crystal; symmetry; functional; estimated band-gap energy [eV]
VFe2MnY4O12; No. 9; ML-HSE06; 1.84
Ga2CaSiO6; No. 14; ML-HSE06; 5.27
IrPSe; No. 148; ML-G0W0 with spin-orbit coupling; 1.85
Na2Ge3Bi6O16; No. 14; ML-HSE06; 4.06
K2AgO4N; No. 29; ML-HSE06; 2.10
C5H2N2O6U; C2/c; ML-HSE06; 3.89
Cd2MgTe3; No. 119; ML-HSE06; 2.08
Fe3Np4Rb4AsSe12; No. 2; ML-HSE06; 1.21
Sn6Te2Se3S; Immm; ML-HSE06; 0.00
Y5Ge2Te12; No. 148; ML-HSE06; 0.00
CuSnO2; No. 65; ML-HSE06; 0.22
VSn7Hg8Ag16Se8S24; No. 8; ML-HSE06; 0.73
RhPt3Co12; No. 65; ML-HSE06; 0.00
Sr4BeSi5F30; R-3; ML-HSE06; 10.04
Sr2Zr3Si4; No. 12; ML-HSE06; 0.00
TaThO4; No. 88; ML-HSE06; 1.99